Machine-learning estimates:

According to ML-r2SCAN with HSE06 band edges, magnesium-site lithium (LiMg) in orthorhombic MgZn2S3 in Imm2 (remark: further charges may be stable) has a transition level above valence band (0/-1) of 0.61 eV.
At the ML-HSE06 hybrid DFT level, aluminum-site boron (BAl) in grossular (Ca3Al2Si3O12) (remark: further charges may be stable) shows a transition level above valence band (0/-1) of 6.52 eV.
According to ML-r2SCAN with HSE06 band edges, a vacancy on the gold sublattice (VAu) in monoclinic Cs15Cu6Bi10Au9 in C2/c (remark: further charges may be stable) has a transition level above valence band (0/-1) of 0.73 eV.
According to ML-r2SCAN with HSE06 band edges, strontium-site rhodium (RhSr) in trigonal BaSrZn2O2Se2 in P3m1 (remark: further charges may be stable) has a transition level above valence band (0/-1) of 2.27 eV.